# Predictions of a model fitted to DFT (not calculations)

According to ML-r²SCAN, HgNiO2 [Cc] has a formation energy of -0.7 eV/atom.

At the ML-r²SCAN+rVV10 level, Mg2BiSe3F [C2/m] shows a formation energy of -1.6 eV/atom.

According to ML-r²SCAN, GaCdAgTe3 [Cm] has a formation energy of -0.4 eV/atom.

According to ML-r²SCAN, Ru3SnSrBa3O12 [R-3m] has a formation energy of -2.1 eV/atom.